Within ML-r2SCAN+U+rVV10, RbTl2CrBr6 (#148) is found to have an electron mass (in the ab plane) of 2.78 m_e.
HgInAlSe4 (I-4) was studied in ML-r2SCAN+rVV10, where its electron mass (in the ab plane) equals 0.155 m_e.
Within ML-r2SCAN+rVV10, BaSiTe4 (P4/nbm) is found to have an electron mass (in the ab plane) of 0.50 m_e.
Na3Nb3O6(BO3)2 (#189) was studied in ML-r2SCAN, where its electron mass (in the ab plane) equals 1.19 m_e.